Estimated by a model fitted to DFT

1. ferroelectric orthorhombic HfO2, P_Hf–La_Hf pair: ML-estimated HSE06 binding energy for neutral defects (positive means attraction) 4.48 eV
2. 4H-SiC, Sc_C–Mg_Si pair: ML-HSE06 (remark: shallow levels aren't counted) charge-state transition level (0/−) referenced to the VBM 1.63 eV